Calculated results with some random noise added

crystal  space group  case  theory  remark  complex binding energy (isolated defects minus complex) for (Mg$_{\mathrm{Hf}}$–N$_{\mathrm{O}}$)$^{1-}$ formed from Mg$_{\mathrm{Hf}}^{2-}$ + N$_{\mathrm{O}}^{1+}$ [eV]
Hf1 O2  Pca2$_{1}$  nitrogen-magnesium pair (NO–MgHf)  approximate HSE06 hybrid DFT  Mg_Hf–N_O(-1) has rearranged away from the named sites; the host may rearrange around Mg_Hf–N_O(-1)  1.14